Q: What does an ML model of a learned potential give for a-(SiO2)0.907(Sc2O3)0.093?
A: The dens. is 2.35 g/cm^3.

Task: estimate the ML model of a learned potential result for a-La0.52Si0.46Ti0.02O0.87N0.58.
Answer: dens. 4.98 g/cm^3

Task: estimate the ML model of a learned potential result for a-Ge5Si12As27S56 (at.%).
Answer: dens. 2.55 g/cm^3

Task: estimate the ML model of a learned potential result for amorphous Sb79Ta15La6 oxynitride with 17% N.
Answer: dens. 5.54 g/cm^3

Task: estimate the ML model of a learned potential result for amorphous As62Y20Ti18 oxide.
Answer: dens. 4.03 g/cm^3

Q: What does an ML model of a learned potential give for a-(SrO)0.656(SiO2)0.233(Y2O3)0.111?
A: The dens. is 4.23 g/cm^3.

Task: estimate the ML model of a learned potential result for a-Si0.43Al0.23Sc0.23Y0.11O1.083N0.421.
Answer: dens. 3.30 g/cm^3

Task: estimate the ML model of a learned potential result for a-As29Sb13Te29Se29 (at.%).
Answer: dens. 5.07 g/cm^3

Task: estimate the ML model of a learned potential result for a-(La2O3)0.504(MgO)0.376(SiO2)0.12.
Answer: dens. 5.36 g/cm^3

Q: What does an ML model of a learned potential give for amorphous Sb60Pb31Sr9 oxynitride with 8% N?
A: The dens. is 4.93 g/cm^3.

Task: estimate the ML model of a learned potential result for a-Al0.5Si0.5O1.597N0.102.
Answer: dens. 2.56 g/cm^3

Q: What does an ML model of a learned potential give for amorphous Ge28Si40Te22Se10?
A: The dens. is 4.29 g/cm^3.

Q: What does an ML model of a learned potential give for a-Si0.49Al0.31Sc0.2O1.269N0.317?
A: The dens. is 2.86 g/cm^3.

Task: estimate the ML model of a learned potential result for a-Ge52Sb15S33 (at.%).
Answer: dens. 4.32 g/cm^3

Q: What does an ML model of a learned potential give for a-(La2O3)0.314(SiO2)0.571(Al2O3)0.114?
A: The dens. is 4.39 g/cm^3.

Q: What does an ML model of a learned potential give for a-As35Sb12Se53 (at.%)?
A: The dens. is 4.52 g/cm^3.

Q: What does an ML model of a learned potential give for a-Al0.54Si0.43La0.03O0.857N0.572?
A: The dens. is 3.03 g/cm^3.

Q: What does an ML model of a learned potential give for a-Si0.84La0.12Ta0.04O1.33N0.42?
A: The dens. is 3.24 g/cm^3.

Task: estimate the ML model of a learned potential result for a-Si8As13Se13S66 (at.%).
Answer: dens. 2.47 g/cm^3

Q: What does an ML model of a learned potential give for amorphous Ga23Si9Se39Te29?
A: The dens. is 4.54 g/cm^3.

Task: estimate the ML model of a learned potential result for a-(Al2O3)0.664(Y2O3)0.155(SiO2)0.182.
Answer: dens. 3.31 g/cm^3

Task: estimate the ML model of a learned potential result for amorphous Al30Sc26Si23Mg21 oxide.
Answer: dens. 3.01 g/cm^3

Q: What does an ML model of a learned potential give for a-Ge29Si52Sb19 (at.%)?
A: The dens. is 4.45 g/cm^3.

Q: What does an ML model of a learned potential give for amorphous Ge22Ga20Si9S49?
A: The dens. is 3.24 g/cm^3.

Task: estimate the ML model of a learned potential result for a-Ga18Si10Sb30Se4S38 (at.%).
Answer: dens. 4.08 g/cm^3

Q: What does an ML model of a learned potential give for amorphous Al51Si49 oxynitride with 13% N?
A: The dens. is 2.65 g/cm^3.

Task: estimate the ML model of a learned potential result for amorphous Ba50Se40Mg10 oxide.
Answer: dens. 4.39 g/cm^3

Task: estimate the ML model of a learned potential result for a-Ga11Ge24Se65 (at.%).
Answer: dens. 4.20 g/cm^3

Q: What does an ML model of a learned potential give for a-Sn13Te40Se47 (at.%)?
A: The dens. is 4.94 g/cm^3.

Q: What does an ML model of a learned potential give for amorphous Si86N9Y5 oxide?
A: The dens. is 2.43 g/cm^3.

Q: What does an ML model of a learned potential give for a-(SiO2)0.795(Ta2O5)0.108(Al2O3)0.096?
A: The dens. is 3.12 g/cm^3.

Q: What does an ML model of a learned potential give for a-Ge16Sb36Te9Se39 (at.%)?
A: The dens. is 5.26 g/cm^3.